* Ca9Zr6Ni20P25 (space group I-43d): ML-r2SCAN shear modulus G 70 GPa
* GdB6/Si (110): ML-r2SCAN with HSE06 band edges (remark: this method failed a lab check; 4f levels left out) barrier height ΦBn 0.41 eV
* NbNi3/AlN (000-1): ML-r2SCAN interface energy 2.45 J/m2
* Ti3Rh5 on InAlP2(110): ML-r2SCAN interface energy 0.49 J/m2
* SiO2 (01-11) (P3221) grown on RuSb2 (010) (Pnnm): ML-r2SCAN+rVV10 with HSE06 band edges barrier height for holes going from SiO2 to RuSb2 -3.63 eV
* amorphous Ni–Ta–W–B (53 at.% Ni, 20 at.% Ta, 15 at.% W and 12 at.% B): ML-r2SCAN (remark: a learned potential made the glass; the modulus is about 15% above a fully relaxed glass's) Young's modulus 172 GPa
* BaY2Cr2TiO9 (space group Cmmm): ML-r2SCAN+U and HSE06 clamped-ion dielectric permittivity ε(∞) 4.95
* AgCuIn2 (space group Cmcm), Cu/In site exchange, charge: 0: ML-r2SCAN defect formation energy E_form of a closely spaced antisite pair 0.66 eV
* monolayer ZrS2 on Cu(100): ML-r2SCAN+rVV10 unrelaxed work of separation W_sep 1.27 J/m2
* amorphous SiO2/HfO2 with an oxide layer of 75% Y and 25% Tc: ML-r2SCAN (remark: a learned potential made the glass; this method failed a lab check; the HfO2 is largely crystalline) shift in threshold voltage -0.362 V
* YIn/AlGaAs2 (110): ML-r2SCAN with HSE06 band edges (remark: this method failed a lab check) barrier height ΦBn 0.70 eV
* ZrN/Ge (001): ML-r2SCAN interface energy 1.60 J/m2
* Fe2Se2O7 (space group P-1): ML-HSE06 predicted bandgap 3.39 eV
* YZr2VO8 (space group I-42m): ML-r2SCAN (remark: without LO-TO splitting) highest optical phonon frequency at Γ 835 1/cm
* TaNi2Ga/InP (110): ML-r2SCAN interface energy 0.70 J/m2
* ZnSc2Se4 (space group Fd-3m), interstitial H: an ML model of the study of a defect (r2SCAN+rVV10, against HSE06's band edges) (remark: further charges may be stable) formation energy of the defect with the Fermi level at mid-gap, under growth conditions that favour it 1.36 eV
* ScNi2Au (space group P-4): ML-r2SCAN formation enthalpy -0.44 eV per atom
* β-Ga1.25Al0.75O3–β-AlGaO3 heterointerface, coherently strained to (001)-oriented β-AlIn0.25Ga0.75O3: an ML model of a dielectric-dependent hybrid with spin–orbit coupling (remark: this method failed a lab check) barrier height for holes going from β-Al0.75Ga1.25O3 to β-AlGaO3 0.06 eV
* VZn3Al2 (11-20) (space group P-3m1): ML-r2SCAN ΔE_H2O* (r2SCAN) -0.66 eV
* Co4Zn3 (space group I4/mmm): ML-r2SCAN K0 154 GPa
* MgTaNbO6 (space group P-421m), Cl dopant on an O site (Cl_{O}), growth conditions giving the lowest defect formation energy: ML-r2SCAN with HSE06 band edges (remark: further charges may be stable) energy of defect formation with the Fermi level at the gap centre 0.54 eV
* amorphous Si97Al3 oxynitride with 63% N: ML-r2SCAN+rVV10 (remark: a learned potential made the glass) ρ 2.85 g cm⁻³
* amorphous Hf57La26Ba12Al5 oxide: ML-r2SCAN with HSE06's shift (remark: a learned potential made the glass; this method failed a lab check) predicted optical band gap Eg from the Tauc plot 5.47 eV
* Al0.25Ga0.75As0.6875P0.3125–In0.3125Al0.4375Ga0.25As0.5Sb0.5 heterointerface, coherently strained to (001)-oriented GaAs: ML-HSE06 with spin–orbit coupling (remark: this method failed a lab check) barrier height for holes going from Al0.25Ga0.75As0.6875P0.3125 to In0.3125Al0.4375Ga0.25As0.5Sb0.5 -0.80 eV
* Cu (111) in contact with rock salt-type TiC (001): ML-r2SCAN+rVV10 (remark: this method failed a lab check) work of separation 2.54 J/m2
* amorphous HfSiO4 covered by largely disordered Hf3Pt, with 7 interfacial O atoms per nm²: ML-r2SCAN (remark: a learned potential made the glass; this method failed a lab check) eWF 3.83 eV
* NdMg3 (space group Fm-3m): ML-r2SCAN bulk resistivity at room temperature 16.6 μΩ cm
* K2Cu2GeSe4 (space group Ibam): ML-r2SCAN+rVV10 shear modulus G 15.5 GPa
* Na2Ta2WS6 (010) (space group Cmc21): ML-r2SCAN surface energy 0.49 J/m2
* ScRe2C2 (0001) (space group P-3m1): ML-r2SCAN surface energy 2.93 J/m2
* CaSc3Ag4 (space group P4/mmm): ML-r2SCAN Drude plasma energy ħΩ_p 4.83 eV
* amorphous C41K20Si20Ca19 oxide: ML-r2SCAN+rVV10 (remark: a learned potential made the glass) Young's modulus 40.5 GPa